RbCsSe in P4/nmm by ML-r2SCAN+rVV10 => distance to the next conduction band 0.66 eV
Zr₆Mg₃Li₁₂N₁₄ in P3̄ by ML-r2SCAN => distance to the next conduction band 0.21 eV